Surrogate-model predictions

[ML-predicted r2SCAN+rVV10] Al(111) on VN(001) (rock salt structure) (remark: this method has passed no lab check, and failed one on pairs that react): work of separation (WoS) = 1.4 J m⁻²
[ML-predicted r2SCAN+rVV10] fcc gold(100) on a hexagonal ruthenium(10-10) substrate: work of interfacial separation = 3.3 J m⁻²
[ML-predicted r2SCAN+rVV10] cubic FeNi3(100) on a rock-salt sodium iodide (100) substrate (remark: this method failed a lab check: work of separation): work of interfacial separation = 0.7 J m⁻²
[ML-predicted r2SCAN+rVV10] P21/c MoO2(010) on P63/mmc Ti3Al(10-10): work of interfacial separation = 4.2 J m⁻²
[ML-predicted r2SCAN+rVV10] Pnma PtSi(100) on Pm-3m SrTl(100): work of interfacial separation = 2.4 J m⁻²
[ML-predicted r2SCAN+rVV10] cubic TaIr3(111) on a trigonal aluminum phosphate (0001) substrate (remark: this method failed a lab check: work of separation): work of interfacial separation = 1.9 J m⁻²
[ML-predicted r2SCAN+rVV10] P-3m1 ZrTe2(0001) on Fm-3m CdF2(110) (remark: this method failed a lab check: work of separation): work of interfacial separation = 0.3 J m⁻²
[ML-predicted r2SCAN+rVV10] gallium(010) on a tungsten trioxide (001) (monoclinic tungsten trioxide structure) substrate (remark: this method failed a lab check: a work of adhesion's change between two substrates): work of separation (WoS) = 0.9 J m⁻²
[ML-predicted r2SCAN+rVV10] cubic vanadium dihydride (111) on a chalcopyrite silver aluminum telluride (101) substrate (remark: this method failed a lab check: work of separation): work of interfacial separation = 0.6 J m⁻²
[ML-predicted r2SCAN+rVV10] hexagonal tantalum disilicide (10-10) on a L10 NbIr(101) substrate: work of interfacial separation = 4.2 J m⁻²
[ML-predicted r2SCAN+rVV10] F-43m BeTe(100) on F-43m InP(100): work of interfacial separation = 1.8 J m⁻²
[ML-predicted r2SCAN+rVV10] hexagonal strontium(0001) on a hexagonal tungsten disulfide (0001) substrate (remark: this method failed a lab check: work of separation): work of interfacial separation = 1.1 J m⁻²
[ML-predicted r2SCAN+rVV10] P4/mmm MnIr(112) on Pm-3m TiRe(111): work of interfacial separation = 5.2 J m⁻²
[ML-predicted r2SCAN+rVV10] hcp thallium(10-10) on a tetragonal digallium pentatelluride (100) substrate (remark: this method failed a lab check: work of separation): work of interfacial separation = 0.5 J m⁻²
[ML-predicted r2SCAN+rVV10] fcc thorium(111) on an α-Ti3AlC2(0001) substrate: work of interfacial separation = 3 J m⁻²
[ML-predicted r2SCAN+rVV10] trigonal titanium ditelluride (0001) on a monoclinic yttrium disilicate (110) substrate (remark: this method failed a lab check: work of separation): work of interfacial separation = 0.4 J m⁻²